# A fitted model's guesses (not calculations)

SnBi$_6$Te$_{10}$ (C2) / ML-r2SCAN+rVV10 / predicted bandgap energy 0.6 eV